Machine-learning estimates, not calculations

[estimated r²SCAN+rVV10] I41md NbAs(101)/P63/mmc RhTe(10-11) interface: work of separation (WoS) = 2.32 J/m2
[estimated r²SCAN+rVV10] Pbcn FeAl3Si2(110)/Pm-3m VTc(110) interface: work of separation (WoS) = 3.83 J/m2
[estimated r²SCAN+rVV10] P21/c MoO2(010) on Fm-3m PaAs(100): work of separation (WoS) = 2.27 J/m2
[estimated r²SCAN+rVV10] Fd-3m LaRh2(110) on Fm-3m Co2FeAl(100): work of separation (WoS) = 3.46 J/m2